Machine-learning estimates, not calculations

Calculations on a cubic PbTiO3(100)/trigonal CaI2(0001) junction with ML-r²SCAN+rVV10 yield a work of separation of 0.33 J m⁻².